Surrogate-model predictions

Task: estimate the ML-r2SCAN+rVV10 result for Pnma ZrPtGe(001) on Pm-3n Mo3Ga(111).
Answer: work of separation 4.35 J/m²

Q: What does ML-r2SCAN+rVV10 give for orthorhombic YGe(001) covered by bcc Nb(111)?
A: The work of separation is 2.88 J/m².

Q: What does ML-r2SCAN+rVV10 give for P213 CoSi(100) on Pmmn Cu3Ge(001)?
A: The work of separation is 2.59 J/m².

Task: estimate the ML-r2SCAN+rVV10 result for Fm-3m PtIn2(111) on P6/mmm NbAu2(10-10).
Answer: work of separation 2.82 J/m²

Task: estimate the ML-r2SCAN+rVV10 result for rock-salt TbTe(100) covered by fcc Pt(111).
Answer: work of separation 2.87 J/m²

Task: estimate the ML-r2SCAN+rVV10 result for rhombohedral Bi₂Te₃(0001) covered by delafossite PtCoO₂(0001) (remark: this method failed a lab check: work of separation).
Answer: work of separation 2.54 J/m²

Task: estimate the ML-r2SCAN+rVV10 result for R-3m RbErO2(0001) on R-3c InF3(01-12).
Answer: work of separation 0.57 J/m²

Task: estimate the ML-r2SCAN+rVV10 result for P42/mnm MgTa2O6(100) on F-43m BP(100).
Answer: work of separation 1.97 J/m²

Q: What does ML-r2SCAN+rVV10 give for hexagonal Pt₂Si₃(101̄0) covered by hexagonal WC(101̄0)?
A: The work of separation is 2.79 J/m².

Q: What does ML-r2SCAN+rVV10 give for rhombohedral MoB2-type MoB₂(011̄2) covered by Ga(010) (remark: this method has passed no lab check, and failed one on pairs that react)?
A: The work of separation is 2.7 J/m².

Task: estimate the ML-r2SCAN+rVV10 result for I4/mcm Ir3Si(110) on Pm-3m TbMg(100).
Answer: work of separation 4.9 J/m²

Q: What does ML-r2SCAN+rVV10 give for monoclinic tungsten trioxide-type WO₃(001) covered by Re(0001) (remark: this method failed a lab check: a work of adhesion's change between two substrates)?
A: The work of separation is 1.13 J/m².

Q: What does ML-r2SCAN+rVV10 give for rhombohedral PdCoO₂(0001) covered by tetragonal Hf₃Ge₂(100)?
A: The work of separation is 5.17 J/m².

Task: estimate the ML-r2SCAN+rVV10 result for Pm-3m LiTl(110) on I4/mmm Ba2HfS4(001) (remark: this method failed a lab check: work of separation).
Answer: work of separation 0.85 J/m²

Task: estimate the ML-r2SCAN+rVV10 result for Im-3m Na(110) on P-3m1 TiTe2(0001).
Answer: work of separation 1.06 J/m²

Q: What does ML-r2SCAN+rVV10 give for fluorite-type CdF₂(110) covered by NiAl(110) (remark: this method failed a lab check: a work of adhesion's change between two substrates)?
A: The work of separation is 1.42 J/m².

Q: What does ML-r2SCAN+rVV10 give for cubic Dy₂O₃(110) covered by bcc V(110) (remark: this method failed a lab check: work of separation)?
A: The work of separation is 2.25 J/m².

Task: estimate the ML-r2SCAN+rVV10 result for anti-ThCr2Si2-type Gd₂BiO₂(103) covered by tetragonal V₈N(100).
Answer: work of separation 3.13 J/m²

Task: estimate the ML-r2SCAN+rVV10 result for Sc(0001) on Ga-ended Ti2GaC(0001) (211 MAX structure) (remark: this method has passed no lab check, and failed one on pairs that react).
Answer: work of separation 3.41 J/m²

Q: What does ML-r2SCAN+rVV10 give for rhombohedral NaHoS₂(101̄4) covered by cubic ZnGa₂O₄(110)?
A: The work of separation is 1.03 J/m².

Task: estimate the ML-r2SCAN+rVV10 result for cubic KMgF₃(110) covered by tetragonal ZnF₂(100).
Answer: work of separation 1.22 J/m²

Task: estimate the ML-r2SCAN+rVV10 result for orthorhombic InBr(010) covered by body-centered tetragonal In(110) (remark: this method failed a lab check: work of separation).
Answer: work of separation 0.44 J/m²

Q: What does ML-r2SCAN+rVV10 give for cubic Cu₃NbSe₄(110) covered by orthorhombic Sc₂Te₃(001)?
A: The work of separation is 0.78 J/m².

Task: estimate the ML-r2SCAN+rVV10 result for fcc Au(110) covered by anti-ThCr2Si2-type La₂BiO₂(101).
Answer: work of separation 1.56 J/m²

Q: What does ML-r2SCAN+rVV10 give for rhombohedral Ba₃Nb₂O₈(011̄2) covered by perovskite GdScO₃(001)?
A: The work of separation is 1.55 J/m².

Task: estimate the ML-r2SCAN+rVV10 result for cubic Ir(100) covered by hexagonal Nb₃S₄(101̄0).
Answer: work of separation 2.97 J/m²

Task: estimate the ML-r2SCAN+rVV10 result for I4/mmm NbGa3(101) on I4/m Zr5Te4(110).
Answer: work of separation 1.35 J/m²

Task: estimate the ML-r2SCAN+rVV10 result for TiSi₂(001) (C54 type) covered by Sc(0001) (remark: this method has passed no lab check, and failed one on pairs that react).
Answer: work of separation 3.37 J/m²

Task: estimate the ML-r2SCAN+rVV10 result for P63/mmc Ti2InN(0001) on Fm-3m Ca(111).
Answer: work of separation 2.37 J/m²

Task: estimate the ML-r2SCAN+rVV10 result for tetragonal Zr₉S₂(001) covered by cubic Mo₃Ga(100).
Answer: work of separation 4.55 J/m²

Q: What does ML-r2SCAN+rVV10 give for fcc Th(100) covered by monoclinic Ni₃Sn₄(100)?
A: The work of separation is 3.37 J/m².

Q: What does ML-r2SCAN+rVV10 give for tetragonal VNi₃(112) covered by ZrSi2-type HfGe₂(010)?
A: The work of separation is 3.81 J/m².